Estimates from a network trained on simulations (not first-principles results).

cubic La3Cu9SiPd8Au2 in P-43m was studied in ML-r²SCAN, where its least unscreened plasma energy over polarisations equals 2.78 eV.
cubic Ba2Cu2Ag3BiF16 in P23 was studied in ML-r²SCAN, where its magnetisation equals 0.046 T.
Within ML-r²SCAN, Mg3RuIr2Sn3 in P-62m is found to have a reflectance (dip in reflectance) of 37.6 %.
Within ML-r²SCAN+U, NbCr2In6Sb7O32 in P-1 is found to have a largest atomic moment of 2.46 μB.
monoclinic K4Lu2Ti2CuCl8O9 in C2/m was studied in ML-r²SCAN+U, where its net moment equals 0.003 μB/atom.
Within ML-r²SCAN+rVV10 shifted to the HSE06 gap, orthorhombic NaH2SeCl in Pmma is found to have a Abbe number of 29.7.
rhombohedral ScCrCO in R-3m (300 K) was studied in ML-r²SCAN, where its median lifetime (heat carriers) equals 10.3 ps.
tetragonal TlBa2AcF8 in I-4m2 was studied in ML-r²SCAN shifted to the HSE06 gap, where its predicted onset above band gap equals 0.163 eV.
Within ML-r²SCAN+rVV10, fcc Ag (100) on cubic SrPd2 (111) is found to have a contact potential of 1.37 eV.
Within ML-r²SCAN, tetragonal CaZnNiAs2 in I-4m2 is found to have an elastic constant (C13) of 56 GPa.
The (100) surface of Ca2FeTaO6 in P21/c was studied in ML-r²SCAN+U, where its filled surface states above valence top equals 0.307 eV.
Within ML-r²SCAN, monoclinic ErNi2Co2 in C2/c is found to have a plasmonic quality −ε1/ε2 at 633 nm of 0.23.
orthorhombic Ba2ScInS5 in Cmc21 was studied in ML-r²SCAN+rVV10, where its predicted least direct gap equals 2.27 eV.
monoclinic Li3Ce2AgS6 in C2/m was studied in ML-r²SCAN, where its vibrational free energy (298 K) equals -19 meV/atom.
rhombohedral Tl10H5Se5Br3Cl2 in R3 was studied in ML-r²SCAN+rVV10 shifted to the HSE06 gap, where its onset of direct absorption at 1 per μm equals 2.42 eV.
Within ML-r²SCAN, orthorhombic LaAu2Zn in Pnma is found to have a width of hyperbolic range of 0.000 eV.
monoclinic In6Ga2Mn in C2/m was studied in ML-r²SCAN, where its resistivity times mean free path along best axis equals 12.9 ×10⁻¹⁶ Ω m².
Within ML-r²SCAN, orthorhombic CaCo2B6 in Immm is found to have a permittivity at 633 nm (ε2) of 19.2.
cubic LiSr2ReO6 in Fm-3m was studied in ML-HSE, where its refractive index equals 2.03.
Within ML-r²SCAN, triclinic GaNi4Pd5Pt3 in P1 is found to have an interband ε2 (0.75 eV) of 73.
rhombohedral Ag6RhF12 in R-3 was studied in ML-r²SCAN, where its elastic constant (C12) equals 61 GPa.
cubic Sr6ZrO8 in Fm-3m (300 K) was studied in ML-r²SCAN, where its frequency below which heat is carried (50%) equals 52.8 cm-1.
Within ML-r²SCAN, monoclinic Hf4Ir2Si3 in C2/m is found to have a Poisson ratio of 0.289.
Within ML-HSE, triclinic Ti(PO4)(OH) in P-1 is found to have a predicted least direct gap of 4.61 eV.
VNi4Au in P21/m was studied in ML-r²SCAN, where its states at the Fermi level equals 0.84 per eV per atom.
rhombohedral MgZn3Si3Pd5Pt6 in R3m was studied in ML-r²SCAN, where its cohesive energy equals 4.78 eV/atom.
Within ML-r²SCAN + spin-orbit coupling, B2 KF is found to have a valence spin splitting of 0.00 meV.
Within ML-r²SCAN, monoclinic Co5Pd2Ru2 in C2/m is found to have a resistivity times mean free path along best axis of 9.0 ×10⁻¹⁶ Ω m².
Ba2Ni3Sn4Bi in P-4m2 was studied in ML-r²SCAN, where its resistivity times mean free path equals 22.2 ×10⁻¹⁶ Ω m².
Within ML-r²SCAN, tetragonal Co2Si3Sb in P4mm is found to have a reflectance (650 nm) of 43.7 %.
hexagonal Sc3NiRh2Al3 in P-62m was studied in ML-r²SCAN, where its resistivity times mean free path along worst axis equals 21.1 ×10⁻¹⁶ Ω m².
Within ML-r²SCAN+rVV10, triclinic KSbSeS in P-1 is found to have a predicted least direct gap of 1.69 eV.